Crystal & Space group & Functional & Highest phonon frequency [cm-1] \\
\hline
LiCuO$_2$ & I4/m & ML-r2SCAN+U & 713 \\
Cs$_2$Rb$_3$Tl$_4$CuF$_{12}$ & P$\bar{1}$ & ML-r2SCAN meta-GGA & 451 \\
Gd2MoO6 & C2/c & ML-r2SCAN meta-GGA & 894 \\
Sr$_2$ZnSe$_2$F$_2$ & P$\bar{4}$m2 & ML-r2SCAN meta-GGA & 377 \\